Calculated results with some random noise added

monoclinic HfO2 [P21/c], W on Hf's site next to interstitial H
functional: approximate HSE06
remark: some electrons of W_Hf–H_i(-3) may be the host's own
association energy (W_Hf⁻ + Hᵢ⁻ + e⁻ -> (W_Hf-Hᵢ)³⁻, > 0 is attractive): 0.87 eV

2H-MoS2 [P63/mmc], Se on S's site next to interstitial H
functional: approximate HSE06
association energy (EF at midgap, > 0 is attractive): 0.12 eV

wurtzite ZnO [P6₃mc], Cl_O–Li_Zn complex
functional: approximate HSE06
remark: Li_Zn probably holds its hole too weakly here
association energy (Cl_O⁺ + Li_Zn⁻ -> (Cl_O-Li_Zn)⁰, > 0 is attractive): 0.77 eV

sapphire (Al₂O₃), Ca_Al–Zn_Al complex
functional: approximate HSE06
association energy (neutral pair from neutral constituents, > 0 is attractive): 0.93 eV

monoclinic ZrO2 [P21/c], Si on Zr's site next to Y on Zr's site
functional: approximate HSE06
association energy (EF at midgap, > 0 is attractive): 0.89 eV

β-Si3N4 [P63/m], Al on Si's site next to Ge on Si's site
functional: approximate HSE06
association energy (neutral pair from neutral constituents, > 0 is attractive): -0.23 eV

β-Ga₂O₃, Ca_Ga–Fe_Ga complex
functional: approximate HSE06
association energy (Ca_Ga⁰ + Fe_Ga⁰ -> (Ca_Ga-Fe_Ga)⁰, > 0 is attractive): 0.57 eV

hexagonal La2O3 [P-3m1], Zr on La's site next to interstitial H
functional: approximate HSE06
association energy (EF at midgap, > 0 is attractive): 0.59 eV